# Output of a DFT surrogate for possibly hypothetical materials (not first-principles results)

When ZrMgN₂ (#141) is calculated with ML-DFT (r2SCAN), the electron band mass is 0.3 m_e.

When Sc₄CaO₇ (#15) is calculated with ML-DFT (r2SCAN), the electron band mass is 1.5 m_e.

When P₁₂H₂₀N₆O₈S₂Zn (#12) is calculated with ML-r2SCAN+rVV10, the electron band mass is 2.4 m_e.

When C11H11NO2 (R3) is calculated with ML-r2SCAN+rVV10, the electron band mass is 6 m_e.

We ran ML-r2SCAN+rVV10 on SnAgYTe₃ (#11) and found that its electron band mass is 0.4 m_e.

When Ca₁₀Se₂S₃Br₁₀ (#166) is calculated with ML-DFT (r2SCAN), the electron band mass is 0.8 m_e.

When Cu₃RbS₂ (#12) is calculated with ML-DFT (r2SCAN), the electron band mass is 0.3 m_e.

We ran ML-DFT (r2SCAN) on Cu₆Si₃Ni₂Pt₈S₁₉ (#14) and found that its electron band mass is 1.1 m_e.

We ran ML-DFT (r2SCAN) on BaAl₂Si₂O₈ (barium aluminosilicate) (#164) and found that its electron band mass is 0.5 m_e.

We ran ML-r2SCAN+rVV10 on Ru₃CeBa₄Cl₂₄ (#15) and found that its electron band mass is 33 m_e.

When Fe₂FrCl₇ (#62) is calculated with ML-r2SCAN+U, the electron band mass is 29 m_e.

We ran ML-DFT (r2SCAN) on BiPoONF2 (Pmm2) and found that its electron band mass is 0.5 m_e.

We ran ML-DFT (r2SCAN) on CaRb₂P₂O₆ (#166) and found that its electron band mass is 0.6 m_e.

We ran ML-DFT (r2SCAN) on TlLa(WO3)2 (C2/c) and found that its electron band mass is 1.7 m_e.

When MoNbAlO₆ (#65) is calculated with ML-r2SCAN+rVV10, the electron band mass is 1.9 m_e.

When C₇H₁₀O₆ (#4) is calculated with ML-DFT (r2SCAN), the electron band mass is 8 m_e.